Values estimated by a neural network for possibly hypothetical materials (not first-principles results)

Compound	Space group	Case	Method	Direction-averaged phonon thermal conductivity of the isotopically pure crystal at 300 K from the Boltzmann transport equation with r2SCAN [W/m·K]
tetragonal MgGeN₂	I4̄2d	temperature: 300	ML-r²SCAN	78